Compound & Space group & System & Functional & Remark & Result \\
\hline
amorphous SiO$_2$–HfO$_2$ dielectric stack incorporating a layer of Ce–Ge–O with cation fractions of 75% Ce and 25% Ge & - & - & ML-DFT-r2SCAN & a learned potential made the glass; this method failed a lab check; the HfO2 is largely crystalline & threshold shift -0.467 V \\
CaTiO$_3$(010)/SrMoO$_4$(101) & - & - & ML-r2SCAN+rVV10 with HSE06 band edges & - & valence offset (film less substrate) 1.12 eV \\
K2Ca2Te4IrO17 & Cmc21 & - & ML-DFT-r2SCAN & - & mean electron effective mass 5.0 electron masses \\
amorphous Sc–Nb–O (18.6 at.% Sc, 15.3 at.% Nb and 66.1 at.% O) & - & - & ML-r2SCAN+rVV10 & a learned potential made the glass & density 4.36 g/cm³ \\
lanthanum tantalate (LaTaO$_4$) & P-1 & (1-20)-oriented surface & ML-r2SCAN+rVV10 & - & surface energy 1.10 J/m² \\
ordered Ta$_{0.5}$Nb$_{0.5}$Al$_3$ & P4/mmm & Nb vacancy hopping, path: the easiest & ML-r2SCAN on a learned potential's paths & - & migration barrier 3.03 eV \\
TcH$_3$C$_2$O$_2$Cl$_2$ & P-1 & - & ML-r2SCAN+rVV10 and HSE06 & - & electronic permittivity 3.41 \\
Ca2EuF6 & Pbcn & (311) surface & ML-r2SCAN+rVV10 & - & surface energy 0.66 J/m² \\
Fe(110)/Y$_2$MoO$_6$(010) interface & - & - & ML-r2SCAN+rVV10 with HSE06 band edges & this method failed a lab check & electron barrier 0.40 eV \\
Zn(BF4)2 & C2/m & (010) surface, from the bulk band edges & ML-r2SCAN+rVV10 & - & ionization potential 10.57 eV \\
ScFe2BeB2 & P6/mmm & - & ML-DFT-r2SCAN & - & shear modulus 119 GPa \\
Ag(111) on top of fluorite-type NiSi$_2$(110) & - & - & ML-r2SCAN+rVV10 & this method failed a lab check & work of separation 2.06 J/m² \\
Au(100)/WSi$_2$N$_4$ monolayer & - & - & ML-r2SCAN+rVV10 & - & unrelaxed work of separation 0.50 J/m² \\
amorphous Al–Si–La–O (23.8 at.% Al, 11.3 at.% Si, 2.6 at.% La and 62.3 at.% O) & - & - & an ML model of a learned potential & - & density 2.99 g/cm³ \\
KDyS$_2$(10-14)/NaInSe$_2$(01-12), lattice match 2 & - & - & ML-r2SCAN+rVV10 with HSE06 band edges & 4f levels left out & valence offset (film less substrate) 0.61 eV \\
O-terminated diamond(111)–LaS interface & - & - & ML-DFT-r2SCAN & - & interface energy -5.11 J/m² \\